Estimates, from a fitted model

# ML-estimated band gap [eV]; ML-estimated thermal conductivity κ [W m⁻¹ K⁻¹]; ML-estimated Debye θ [K]; ML-estimated formation energy [eV per atom]; ML-estimated bulk modulus B [GPa]
Y3Se2NO11: 4.19, 2.0, 380, -2.29, 90
HgGa2O4: 2.98, 4.2, 330, -1.72, 160
ZnAgRbS2 [#139]: 2.85, 0.75, 200, -0.90, 30.5
Sn0.75Ge0.25Se: 0.91, 0.9, 190, -0.42, 34.8
Cs2AgLa0.6Sb0.4Br6 [#225]: 2.57, 0.28, 140, -1.57, 21.7
CdMgCaN2: 1.98, 5.2, 470, -0.66, 102
CoCuS2: 0.62, 7.5, 330, -0.46, 98
CoGe3As3: 0.51, 3.0, 340, -0.16, 81
Al10Y12Ba8O41: 5.61, 2.7, 500, -3.63, 141
Cu1.6Ag0.4In2GeS6: 1.83, 1.4, 260, -0.57, 51
SiAg8Se6: 1.09, 0.25, 150, -0.23, 48.0
As0.1BiO4P0.9: 3.86, 1.7, 330, -2.02, 85
C0.2N0.8 [#166]: 4.51, 6.5, 290, 0.63, 12.1
Cu2CdMn0.42Ge0.58Se4: 1.36, 1.6, 220, -0.45, 63
Ca2HfO4: 5.88, 4.1, 490, -3.61, 129
CsScO2: 4.90, 2.4, 310, -2.98, 68
Rb2Ga3LiSe6: 2.67, 1.2, 190, -1.12, 26.7
CdZn4MgNd2Se9: 2.08, 0.9, 230, -1.26, 53
K1.7Cs0.3Li14Zr3O14: 5.53, 2.4, 620, -2.59, 85
SnCdTl2Se4: 1.21, 0.49, 150, -0.49, 24.6
Cu2CdSrTe4: 0.55, 1.3, 180, -0.64, 43.6
Y3Sc0.5Fe1.5Al3O12: 2.70, 4.4, 650, -3.35, 186
Li2HgSnTe4: 0.69, 1.1, 160, -0.53, 27.8
Ag13O6Ru [Fm-3c]: 0.98, 0.8, 190, -0.23, 103
Sc2Se3: 1.52, 2.9, 300, -1.91, 56
Cs2Mo1.9W0.1Se2O11: 3.34, 1.1, 240, -1.71, 33.5
CrMg3N4: 2.03, 12, 630, -0.84, 117
C2O4N3.88Br0.12S3 [#15]: 2.91, 2.8, 210, 0.02, 10.3
MnBaTe2: 1.65, 1.2, 170, -1.27, 32.0
SnCu2Ba7Se9S: 1.68, 0.59, 210, -1.72, 40.3
TiNF: 2.06, 7.3, 590, -2.43, 129
Na2Mn3(SeS3)4: 1.85, 1.4, 210, -0.50, 21.4